CaSnO3/Ba0.5Ca0.5Hf0.5Ti0.5O3 on AgNbO3(001); an ML model of a dielectric-dependent hybrid with spin–orbit coupling (remark: this method failed a lab check); conduction-band offset (second layer minus the first layer): 0.02 eV